Output of a DFT surrogate for possibly hypothetical materials (not simulated directly):

We ran ML-r2SCAN+rVV10 on Fe₃Si (111) [Fm-3m]/Hf₃Ge₂ (100) [P4/mbm] and found that its shortest interatomic distance across the interface is 2.37 angstrom.
When NaBr (110) [Fm-3m]/PbTiO₃ (210) [P4mm] is calculated with ML-r2SCAN+rVV10, the shortest interatomic distance across the interface is 2.33 angstrom.
When MoS₂ (0001) [P6₃/mmc]/KNdS₂ (10-14) [R-3m] is calculated with ML-r2SCAN+rVV10, the shortest interatomic distance across the interface is 3.32 angstrom.
When ErNiSb (100) [F-43m]/K₂Pt (110) [Fm-3m] is calculated with ML-r2SCAN+rVV10, the shortest interatomic distance across the interface is 2.36 angstrom.